Machine-learning estimates for materials that may not exist:

We ran an ML model of a learned potential on amorphous Si13Te66Se21 and found that its mass density is 4.89 g cm⁻³.